Rough figures, taken from calculations and perturbed at random

[approximate HSE06] HfZrO4 (Pc), 1NN complex of Si on the Hf sublattice with one Mg atom in place of a host Hf atom, an ordered alloy (remark: the host may rearrange around Mg_Hf–Si_Hf(+1); a lower state of Mg_Hf–Si_Hf(+1) may be missing; the host may rearrange around Mg_Hf–Si_Hf(0)): +1/0 thermodynamic level (from VBM) = 0.94 eV
[approximate HSE06] HfSiO4 (I41/amd), La_Hf substitution next to the O vacancy: pair binding energy at total charge -2 = 0.12 eV
[approximate HSE06] WSe2 (P63/mmc), interstitial Mo carrying total charge +2, bulk 2H, unpaired electrons: 4 (remark: r2SCAN's barrier changed by -0.13 eV from the smaller supercell to the larger, so it may not be converged in the cell's size): energy barrier for diffusion (excluding formation) (within the (0 0 1) plane) = 0.37 eV
[approximate r2SCAN] In2O3, B_i in charge state +3, bixbyite: hopping barrier for long-range diffusion (in all three dimensions) = 2.14 eV
[approximate HSE06] diamond, Cl interstitial with charge +1: diffusion barrier (in all three dimensions) = 0.47 eV
[approximate HSE06] diamond-cubic Ge (Fd-3m), Bi on the Ge sublattice immediately neighbouring substitutional B on the Ge site: Fermi-level-dependent binding energy at the valence band's top = 0.44 eV
[approximate HSE06] diamond cubic Si (Fd-3m), complex of substitutional boron on the silicon sublattice and a carbon atom at an interstitial site: binding energy (positive if they attract) (B_Si(-1) + C_i(+1) → B_Si–C_i(0)) = 1.89 eV
[approximate HSE06] wurtzite GaN, Al on the Ga sublattice and the Si_Ga substitutional defect side by side: binding energy for E_F pinned at the conduction band's bottom = 0.1 eV
[approximate HSE06] m-ZrO2, N at an O site paired with a missing O atom: binding energy with pair and constituents neutral = 2.71 eV
[approximate HSE06] ferroelectric orthorhombic HfO2, complex of the Al-on-Hf substitution and the Ti-on-Hf substitution at nearest-neighbour separation: energy lowering upon pairing, Al_Hf(0) + Ti_Hf(0) → Al_Hf–Ti_Hf(0) = 0.17 eV
[approximate HSE06] β-Si3N4, Ga atom at an interstitial site, q = +1: migration enthalpy (along [0 0 1]) = 0.5 eV
[approximate HSE06] Sc2O3, F_O with a neighbouring V_O in the +1 charge state, bixbyite (remark: At the highest saddle the closed shell isn't the lowest electronic state): rate-limiting migration barrier (in all three dimensions) = 2.63 eV
[approximate HSE06] cubic InP (F-43m), first-neighbour pair formed by a single C atom replacing P and Si occupying one In site: energy released by the reaction C_P(-1) + Si_In(+1) → C_P–Si_In(0) = 0.81 eV
[approximate HSE06] Cu2O (Pn-3m), vacant O site immediately neighbouring a vacancy left by a missing O atom: binding energy at E_F = the conduction band's bottom = 0.31 eV
[approximate HSE06] 4H-SiC, 1NN complex of As substituting for Si with O occupying one C site: binding energy (attraction positive) for As_Si(+1) + O_C(0) → As_Si–O_C(+1) = 1.61 eV
[approximate HSE06] h-BN, Al atom occupying a B site next to Mg substituting for B (remark: Al_B–Mg_B(+1) has rearranged away from the named sites; Al_B–Mg_B(0) has rearranged away from the named sites): ε(+1/0) − E_V = 1.37 eV
[approximate HSE06] cassiterite (SnO2), In occupying one Sn site and one In atom in place of a host Sn atom side by side: binding energy (positive if they attract) (between neutral defects) = 0.64 eV
[approximate HSE06] zinc-blende GaAs, nearest-neighbour configuration of the As vacancy and Mg substituting for Ga: transition level above valence band (0/-1) = 1.07 eV
[approximate HSE06] wurtzite BeO, extra, interstitial H atom paired with a H atom at an interstitial site: neutral binding energy = 4.55 eV
[approximate HSE06] rhombohedral LaAlO3, La monovacancy paired with Mg substituting for Al at nearest-neighbour distance: binding energy of the pair in charge state -4 = -0.18 eV
[approximate HSE06] cubic Y2O3, complex of Zr on the Y sublattice and the O_i defect at nearest-neighbour separation: binding energy (positive if they attract) (between neutral defects) = 2.63 eV
[approximate HSE06] alpha-quartz SiO2 (P3221), K_i defect as a nearest neighbour of Mg at a site normally held by Si (remark: the host may rearrange around Mg_Si–K_i(+1); Mg_Si–K_i(+1) may not be converged; the host may rearrange around Mg_Si(0)): fixed-charge binding energy for Mg_Si(0) + K_i(+1) → Mg_Si–K_i(+1) = 1.88 eV
[approximate HSE06] alpha-Al2O3 (R-3c), Hf substituting for Al next to a Zr atom occupying an Al site (remark: some electrons of Hf_Al–Zr_Al(-3) may be the host's own; some electrons of Hf_Al(-2) may be the host's own): binding energy (positive if they attract) (Fermi level at the conduction band's bottom) = 1.74 eV
[approximate HSE06] quartz-type GeO2, Y on Ge's site next to a vacancy of O (remark: Y_Ge can rearrange into a lower defect): neutral complex dissociation energy = 2.37 eV
[approximate HSE06] anatase TiO2, Nb on Ti's site next to a vacancy of Ti (remark: the host may rearrange around Nb_Ti–v_Ti(+2); the host may rearrange around Nb_Ti–v_Ti(+1)): +2/+1 charge-state transition energy above the VBM = 0.71 eV
[approximate HSE06] Si2N2O (Cmc21), vacant O site next to a V_O vacancy: defect-pair binding energy for v_O(0) + v_O(0) → v_O–v_O(0) = 0.44 eV
[approximate HSE06] wurtzite AlN (P63mc), O on N's site next to a vacancy of N (remark: O_N–v_N(+4) may not be converged): distance of the +4/+2 level below the conduction band = 4.85 eV
[approximate HSE06] beta-Ga2O3 (C2/m), Li on Ga's site next to Li on Ga's site: complex binding energy, Li_Ga(0) + Li_Ga(0) → Li_Ga–Li_Ga(0) = 1.92 eV
[approximate HSE06] zircon-type ZrSiO4, F on O's site next to a vacancy of Zr (remark: the host may rearrange around v_Zr(0)): binding energy, neutral complex from neutral partners = 5.81 eV
[approximate HSE06] hexagonal La2O3 (P-3m1), F substituting for O as a nearest neighbour of a single Sr atom replacing La (remark: the host may rearrange around Sr_La(+1)): pair binding energy for a Fermi level at the host's own trapped hole's level = 0.17 eV
[approximate HSE06] crystalline InGaZnO4, with Ga and Zn ordered in rows, Li occupying one Zn site paired with Si occupying one Ga site at nearest-neighbour distance: binding energy (Fermi level at mid-gap) = 0.28 eV
[approximate HSE06] SiGe, ordered as zinc blende (the real alloy is random), vacancy of Si next to interstitial H: transition level above valence band (-1/-2) = 0.88 eV